Approximate values: calculated results with some random noise added.

The approximate HSE06 + spin-orbit coupling value of the E_seg (bulk → site) for Ga substituting for Si in the film (site 1, 2 Ge and 2 Si neighbors) of the amorphous Ti₀.₅₀(Si,Ge)0.50/Si₀.₅Ge₀.₅ contact (sample 11) is -0.8 eV.
As for vacancy-mediated S diffusion on the O sublattice in rutile titanium dioxide (#136, +2 charge state), the upper limit of the migration energy for three-dimensional diffusion with approximate r²SCAN comes out at 1.82 eV.
The approximate r2SCAN (Ansatz, on a learned potential's structure, coarse mesh) result for the per-defect segregation energy of a Σ13(510) grain boundary in Mo with C for its tight atom is about -1.1 eV.
For Sb hopping between interstitial positions in orthorhombic disilicon dinitride oxide (#36, -1 charge state), we find the approximate HSE06 ΔEm ([0 0 1] direction) to be about 0.8 eV.
